According to ML-r²SCAN, monoclinic Y3ScAl3Pt16Pb (P2/m, monoclinic) has a shear modulus of 70 GPa.
According to an ML model of a learned potential, amorphous As86Sr14 oxynitride with 8% N has a density of 3.88 g/cm³.
At the ML-r2SCAN+rVV10 with HSE06 band edges level, a tetragonal Sr2TiO4(001)/rhombohedral AlF3(01-12) heterostructure shows a valence offset (film less substrate) of 6.79 eV.
According to ML-r²SCAN, hexagonal MgB16N16 (P-6m2, hexagonal) has a predicted band gap of 1.64 eV.
According to ML-r²SCAN, KY2PS2 (P-3m1) has a bulk modulus of 56 GPa.
At the ML-r²SCAN level, tetragonal BaCdSi (P4/nmm, tetragonal) shows a shear modulus of 24.9 GPa.
At the ML-r2SCAN+rVV10 level, Hf0.61Mg0.39O1.61 glass (remark: a learned potential made the glass) shows a Young's modulus of 144 GPa.
At the ML-r2SCAN, averaged at 300 K, over all directions level, monoclinic NaZnBO3 (Cc, monoclinic) shows a mean hole mass of 3.9 mₑ.